formula; symmetry; theory; formation energy [eV atom⁻¹]
Rb₂Hg₂PtBr₈; C2/m; ML-r2SCAN+rVV10; -0.96
MnTc₆Sn; C2/m; ML-GGA-PBEsol; 0.05
In3PS4; I-42m; ML-r2SCAN+rVV10; -0.42
SrGeP2; Fdd2; ML-r2SCAN meta-GGA; -0.70
Nd₅Co₁₉B₆; P6/mmm; ML-r2SCAN meta-GGA; -0.18
NiPd2Cu2Zn; P4/mmm; ML-r2SCAN meta-GGA; -0.19
C₁₆H₁₀Br₂F₄P₆O₂; P-1; ML-r2SCAN+rVV10; -0.34
Mg₂Ag; Fd-3m; ML-HSE06 hybrid DFT; -0.13